Output of a DFT surrogate for known or invented materials (not first-principles results)

Calculations on Al2ZnSi2Rh2Se10 (Fd-3m) with ML-r2SCAN yield an electronic polarisability of 59.0 Å³ per formula unit. With ML-r2SCAN, we obtain for La2SbO5F (P21/c) an electronic polarisability of 15.1 Å³ per formula unit. With ML-r2SCAN, we obtain for SrGe2O5 (Pbam, no. 55) an electronic polarisability of 10.4 Å³ per formula unit. With ML-r²SCAN and PBEsol+U, we obtain for samarium thallium bismuth sulfide (Sm3Tl4BiS8) (P-1, no. 2) an electronic polarisability of 66.3 Å³ per formula unit. With ML-r²SCAN+U and HSE06, we obtain for FeTl2AlO6 (R3) an electronic polarisability of 16.3 Å³ per formula unit. With ML-HSE06, we obtain for CrZnTeO6 (P-43m, no. 215) an electronic polarisability of 12.7 Å³ per formula unit. Calculations on strontium niobium oxide (SrNb2O6) (Pnma, no. 62) with ML-HSE06 yield an electronic polarisability of 15.0 Å³ per formula unit. With ML-r2SCAN, we obtain for stillwellite-type BaBAsO5 an electronic polarisability of 10.2 Å³ per formula unit. Calculations on HgNH2Br (Pmma, no. 51) with ML-HSE06 yield an electronic polarisability of 9.3 Å³ per formula unit. Calculations on Np4Ge6Te9Se6 (P-6m2, no. 187) with ML-HSE06 yield an electronic polarisability of 85 Å³ per formula unit. Calculations on calcium arsenide (Ca3As4) (Fdd2, no. 43) with ML-r²SCAN and r²SCAN+rVV10 yield an electronic polarisability of 32.0 Å³ per formula unit. Calculations on calcium gadolinium oxide (Ca12Gd14O33) (I-4, no. 82) with ML-HSE06 yield an electronic polarisability of 85 Å³ per formula unit. Calculations on Ba2AlGaSb2O2 (P63mc) with ML-r2SCAN yield an electronic polarisability of 32.6 Å³ per formula unit. With ML-PBEsol+U, we obtain for GaCl3 (R-3) an electronic polarisability of 9.9 Å³ per formula unit. With ML-HSE06, we obtain for SrNbVO6 (P21/c) an electronic polarisability of 14.4 Å³ per formula unit. With ML-HSE06, we obtain for cesium scandium sulfide (CsSc3S5) (C2/m, no. 12) an electronic polarisability of 31.6 Å³ per formula unit. With ML-r2SCAN, we obtain for SnCdAg2Se2S2 (Fmm2, no. 42) an electronic polarisability of 34.8 Å³ per formula unit. With ML-r2SCAN, we obtain for Sc2Si2O7 (C2/m, no. 12) an electronic polarisability of 13.0 Å³ per formula unit. Calculations on CaBeBa2Sb2O (Immm, no. 71) with ML-r²SCAN and r²SCAN+rVV10 yield an electronic polarisability of 32.1 Å³ per formula unit. With ML-HSE06, we obtain for calcium nickel fluoride (CaNiF4) (Pm-3m, no. 221) an electronic polarisability of 5.34 Å³ per formula unit. Calculations on lithium copper gallium selenide (Li4CuGaSe4) (P21/m, no. 11) with ML-HSE06 yield an electronic polarisability of 26.4 Å³ per formula unit. With ML-r²SCAN+rVV10 and PBEsol+U, we obtain for cesium palladium bismuth sulfide (Cs2Pd3BiS6) (Fmmm, no. 69) an electronic polarisability of 52.6 Å³ per formula unit. Calculations on SrBa2C6O6N6 (R-3, no. 148) with ML-r2SCAN yield an electronic polarisability of 26.2 Å³ per formula unit. Calculations on potassium aluminum phosphide (K3AlP2) (P-1, no. 2) with ML-r²SCAN+rVV10 and PBEsol+U yield an electronic polarisability of 26.3 Å³ per formula unit.